Predictions of a model fitted to DFT for real and hypothetical materials (not first-principles results)

Calculations on Sr<sub>12</sub>Mo<sub>5</sub>Pb<sub>8</sub>N<sub>20</sub>Cl<sub>10</sub> (No. 146) with ML-r²SCAN yield an energy of formation of -1.23 eV/atom. With ML-r²SCAN, we obtain for CaYCu<sub>2</sub>Sn<sub>2</sub>Au<sub>5</sub> (No. 36) an energy of formation of -0.48 eV/atom. Calculations on Zr2Ga2O7 (C2/m) with ML-r²SCAN yield an energy of formation of -2.92 eV/atom. Calculations on BiFeWO<sub>6</sub> (No. 33) with ML-r2SCAN+U yield an energy of formation of -1.87 eV/atom. Calculations on Gd<sub>7</sub>O<sub>6</sub>N (No. 157) with ML-r²SCAN yield an energy of formation of -2.88 eV/atom. Calculations on TiVFe<sub>4</sub>Pt<sub>8</sub>Rh<sub>6</sub> (No. 38) with ML-r²SCAN yield an energy of formation of -0.42 eV/atom. Calculations on BeW<sub>2</sub>Cl<sub>4</sub> (No. 160) with ML-r²SCAN yield an energy of formation of -0.89 eV/atom. Calculations on Zr<sub>2</sub>HfRh<sub>3</sub> (No. 123) with ML-r²SCAN yield an energy of formation of -0.83 eV/atom. Calculations on CuMgLaSe<sub>3</sub> (No. 82) with ML-r²SCAN yield an energy of formation of -1.46 eV/atom. With ML-r²SCAN, we obtain for Ca<sub>4</sub>Bi<sub>3</sub>Ru<sub>3</sub>O<sub>18</sub> (No. 139) an energy of formation of -1.66 eV/atom. Calculations on Si<sub>4</sub>Ni<sub>5</sub>Ru<sub>5</sub>Pt (No. 83) with ML-r²SCAN yield an energy of formation of -0.38 eV/atom. With ML-r2SCAN+rVV10, we obtain for InRuF<sub>7</sub> (No. 19) an energy of formation of -2.33 eV/atom. With ML-r2SCAN+rVV10, we obtain for Cu3Ni4Te4AuS12 (P2/m) an energy of formation of -0.25 eV/atom. Calculations on TmAuOs2 (P4/mmm) with ML-r²SCAN yield an energy of formation of -0.11 eV/atom. With ML-r2SCAN+rVV10, we obtain for C<sub>9</sub>H<sub>7</sub>NS<sub>2</sub> (No. 61) an energy of formation of 0.06 eV/atom. With ML-r²SCAN, we obtain for Mg<sub>3</sub>Al<sub>4</sub>PbAu<sub>20</sub> (No. 173) an energy of formation of -0.30 eV/atom. Calculations on Ti2TaNb8 (C2/m) with ML-r²SCAN yield an energy of formation of 0.04 eV/atom. Calculations on Ca<sub>4</sub>CuZn (No. 123) with ML-r²SCAN yield an energy of formation of -0.08 eV/atom. Calculations on Cr<sub>2</sub>Pd<sub>5</sub>Co (No. 38) with ML-r²SCAN yield an energy of formation of -0.08 eV/atom. With ML-r²SCAN, we obtain for DyHfB4 (Pmmm) an energy of formation of -0.86 eV/atom. With ML-r²SCAN, we obtain for LaNi9Ge4 (I4/mcm) an energy of formation of -0.40 eV/atom. Calculations on Li<sub>4</sub>IBrF<sub>2</sub> (No. 31) with ML-r2SCAN+rVV10 yield an energy of formation of -2.36 eV/atom. With ML-r²SCAN, we obtain for Ca2LaPd6 (P6/mmm) an energy of formation of -0.71 eV/atom. Calculations on La<sub>5</sub>Os<sub>2</sub>O<sub>12</sub> (No. 12) with ML-r2SCAN+rVV10 yield an energy of formation of -2.96 eV/atom.